Compound	Symmetry	Theory	Valence-band spin-splitting constant [eV Å]
Rb2LiAlBi2	Ibam, No. 72	ML-r2SCAN+SOC	0.0000
Cs3K2AuSb2	R-3m, No. 166	ML-r2SCAN+SOC	0.0000
CsThTl5Br10	Cmmm, No. 65	ML-r2SCAN+SOC	0.0000
Ca2ThH8	Immm	ML-r2SCAN+SOC	0.0000
Ba4Zr3S10	P21/c	ML-r2SCAN+SOC	0.0000
C10H12N2O10Zn2	P21/c	ML-r2SCAN+SOC	0.0000
Y7BiV8O32	I-4, No. 82	ML-r2SCAN+SOC	0.0678
Tl2AgCaCl5	Cmc21, No. 36	ML-r2SCAN+SOC	0.1021
Y2Tl6Te4H2O19	Pmn21, No. 31	ML-r2SCAN+SOC	0.1030
Rb2ZnAlF7	C2/m, No. 12	ML-r2SCAN+SOC	0.0000
Cs4CdAs2	R-3m	ML-r2SCAN+SOC	0.0000
Tl2RbCaCl5	Cmc21, No. 36	ML-r2SCAN+SOC	0.0983
Li2NaAl3F12	P21/m	ML-r2SCAN+SOC	0.0000
Cs2Mg2Nb4O13	C2/m, No. 12	ML-r2SCAN+SOC	0.0000
CaBeAsCl	P21	ML-r2SCAN+SOC	0.1298
TlAl(YO3)2	R-3, No. 148	ML-r2SCAN+SOC	0.0000
K3NbS4	Pnma, No. 62	ML-r2SCAN+SOC	0.0000
K2USb2O9	P-1, No. 2	ML-r2SCAN+SOC	0.0000
Sn(CN2)2	Pmmn	ML-r2SCAN+SOC	0.0000
YZr2F11	Ibam, No. 72	ML-r2SCAN+SOC	0.0000
Rb2AgPaS4	I-4, No. 82	ML-r2SCAN+SOC	0.0968
RbSn	P212121	ML-r2SCAN+SOC	0.1896
K4Sr2Te3SeO12	I-42m, No. 121	ML-r2SCAN+SOC	0.0682
Sr2GdSbO6	C2/m	ML-r2SCAN+SOC	0.0000
B6H8Hf2O4Se	P21/m, No. 11	ML-r2SCAN+SOC	0.0000
adamantane (C10H16)	P-421c, No. 114	ML-r2SCAN+SOC	0.0156
BaAlTe2AtPb	Fddd, No. 70	ML-r2SCAN+SOC	0.0000
sodium iodide	Cmcm, No. 63	ML-r2SCAN+SOC	0.0000
Ba4TeSe2S	Imma, No. 74	ML-r2SCAN+SOC	0.0000
YLiSeS	R-3m	ML-r2SCAN+SOC	0.0000
AuInMoS4	P2, No. 3	ML-r2SCAN+SOC	0.1531
Na8ZrW6O24	C2/m, No. 12	ML-r2SCAN+SOC	0.0000